Provenance: each value below was estimated by a machine-learned model emulating the named method, and none was calculated or measured. Some random noise has been added.

As for BaO-terminated BaZrO3 (001) coated with Ti (0001), with an amount of oxygen equivalent to 0.83 ML at the boundary (remark: this method failed a lab check: a work of adhesion's change between two substrates), the work of separation after relaxation with ML-predicted r²SCAN+rVV10 comes out at about 1.5 J/m^2.
The relaxed separation work (lower of the values for leaving the impurity on the film or on the substrate) obtained with ML-predicted r²SCAN+rVV10 for a film of W (110) on Ti5Si3 (10-10) with 1/2 ML of silicon at the interface (remark: this method has passed no lab check, and failed one on pairs that react) is about 3.05 J/m^2.
Entry for Cu (001) on Pd2Si (11-21) with 8.5 fluorine atoms per square nanometre trapped beneath the film (remark: this method has passed no lab check, and failed one on pairs that react): ML-predicted r²SCAN+rVV10 relaxed separation energy per unit area = about 1.00 J/m^2.
The work of separation (relaxed, with the impurity staying on whichever surface gives the lower energy) obtained with ML-predicted r2SCAN for Sr2TiO4 (001) coated with Ag (111), with silicon at 10.0 atoms per nm² at the boundary (remark: not checked against measurements) is about 0.7 J/m^2.
Within the ML-predicted r²SCAN+rVV10 approximation, the relaxed work of adhesion for a layer of V (110) on a substrate of Y2O3 (110) with an amount of magnesium equivalent to 2/3 ML sandwiched between them (remark: this method failed a lab check: a work of adhesion's change between two substrates) takes the value 1.23 J/m^2.
Question: For Rh (001) deposited over 13.0 atoms/nm² of oxygen on IrO2 (100) (remark: not checked against measurements), what is the work of separation (relaxed, with the impurity staying on whichever surface gives the lower energy) in ML-predicted r2SCAN? Answer: about 1.5 J/m^2.
Method: ML-predicted r2SCAN; property: work of adhesion (energy per area to part the interface into relaxed surfaces, leaving the impurity where the energy is lower); structure: Co (0001) on CaF2 (111) with silicon at a dose of 6.6e14 cm^-2 where the two meet (remark: not checked against measurements); value: 0.7 J/m^2.
Checked the ML-predicted r2SCAN separation energy per unit area (after relaxation, impurity kept on the side that minimizes the energy) for TiN (001)/MoSi2 (001) with 4.9 atoms/nm² of chlorine between film and substrate (remark: not checked against measurements) and got 0.21 J/m^2.
